K3SeI (Pnma) / ML-r²SCAN / optical dielectric constant calculated with r2SCAN: 2.98
Sn3Ti gate on a-SiO2 / ML-r²SCAN (remark: a learned potential made the glass) / unrelaxed W_sep: 0.09 J m-2